Within ML-DFT-r2SCAN, KNpTiO5 [C2/c] is found to have an estimated minimum direct band gap of 1.0 eV.